Estimates from a network trained on simulations for known or invented materials.

Calculations on the interface of SrZr0.75Sn0.25O3 with BaZrO3, strained to PrScO3 (001) with an ML model of a dielectric-dependent hybrid with spin–orbit coupling (remark: this method failed a lab check) yield a valence band discontinuity ΔE_v (positive if higher in SrZr0.75Sn0.25O3) of -0.17 eV. Calculations on the (103) surface of Mg2HfIr2Cu (space group P4/mmm) with ML-r2SCAN meta-GGA yield a work function φ of 4.18 eV. With ML-r²SCAN+D3, we obtain for non-crystalline Se53Ge20Si14Sb13 (remark: a learned potential made the glass) an energy of formation (E_form) of -0.20 eV/atom. Calculations on 1L-phosphorene/CoSi2(111) with ML-r²SCAN+rVV10 with HSE06 band edges (remark: this method failed a lab check) yield an E_c − E_F at the interface of 0.56 eV. Calculations on BaVI2Cl3O7 (space group C2) with ML-r²SCAN+U yield a shear modulus μ of 13.4 GPa. With ML-r2SCAN meta-GGA, we obtain for BaCa5YBi2AlO6 (space group Cmcm) an electron band mass of 0.65 mₑ. With ML-r2SCAN meta-GGA, we obtain for SrInF5 (space group Immm) an electron band mass of 0.62 mₑ. Calculations on Cu on the Fe site in Cu2FeGeTe4 (space group I-42m) with ML-r²SCAN+rVV10 with HSE06 band edges (remark: further charges may be stable) yield an acceptor ionization energy (-/0) of 0.19 eV. Calculations on the paraelectric hexagonal YGaO3(21-30) surface with ML-r2SCAN meta-GGA yield a γ_surf of 1.16 J/m2. Calculations on trigonal TiS2(0001) on top of tetragonal ZrO2(101) with ML-r²SCAN+rVV10 with HSE06 band edges yield a valence band discontinuity ΔE_v (positive if higher in TiS2) of 1.55 eV. With ML-r2SCAN meta-GGA, we obtain for LaDyO3 (space group P-1) an electron band mass of 0.95 mₑ. With ML-r²SCAN+rVV10, we obtain for a stack of two InSiSe3 monolayers (remark: this method failed a lab check) a work of separation of 0.251 J/m2.